However they are worded, all statements below give machine-learned estimates of the named method's results, not calculations or measurements. Some random noise has been added.

In the case of a defect pair in SiC (F-43m) with the Ta interstitial next to interstitial Ti, the binding energy (energy released when two neutral defects form a neutral pair) from ML-HSE06 is 2.5 eV.
For the dopant segregation energy (positive if the dopant prefers the semiconductor interior to every interface site) for the Zn-on-Si substitution at the interface between RhGa (relaxed from COD 1540930) and SiGe(110) (remark: an idealized interface), the ML-r2SCAN value is -1.00 eV.
The table lists the ML-HSE06 pairing energy (isolated neutral defects minus neutral pair, positive if bound) for the nearest-neighbour pair of the Se vacancy and one Ru atom adsorbed on the sheet in monolayer MoSe2 as about 2.7 eV.
Note that the ML-r2SCAN segregation energy per dopant atom for the Sb_Si substitutional defect at the junction of amorphous Ti0.8Si0.2O2 and SiGe(001) (remark: an idealized interface; a learned potential made the glass) is -0.6 eV.
With exchange and correlation described by ML-HSE06, the defect-defect binding energy for the nearest-neighbour pair of the Ga-on-In substitution and an interstitial Mn atom in InP (F-43m) (remark: all defects neutral) is 0.52 eV.
With ML-HSE06, the neutral-pair binding energy (positive when the pair is more stable than its separate neutral parts) for one Al atom in an interstitial position with Sr substituting for Zn as its nearest neighbour in zinc-blende ZnSe is 1.3 eV.
Going by ML-HSE06, the pairwise binding energy for substitutional N on the O site with Mo at a site normally held by In as its nearest neighbour in In2O3 (Ia-3) (remark: all defects neutral) should be 2.07 eV.
For GaP (F-43m) with an interstitial vanadium atom sitting right next to Ru at an interstitial site, the pair binding energy (energy of the isolated neutral defects minus that of the neutral pair) at the ML-HSE06 level of theory is about 1.78 eV.
For the minimum segregation energy (interface minus semiconductor interior, at the most favourable site) of interstitial Ag sitting between the PtGe2 film and the Ge(001) surface (remark: an idealized interface), ML-r2SCAN yields about -2.4 eV.
We report the ML-r2SCAN dopant segregation energy for interstitial N at the Si(001) face beneath a layer of TiPdGe (remark: an idealized interface) as -2.1 eV.
We consider an interface between Yb3Ge5 and Si(111) containing the Mg-on-Si substitution (remark: an idealized interface), for which the ML-r2SCAN bulk-to-interface segregation energy is about -1.89 eV.
Based on ML-r2SCAN+rVV10, the relaxed work of separation (cost per unit area of detaching the film, with the impurity on the more favourable face) for CuZn(110) on HfO2(111) (baddeleyite structure) with 12.3 atoms of C per square nanometre between them (remark: this method failed a lab check: a work of adhesion's change between two substrates) is estimated at about 0.3 J/m².
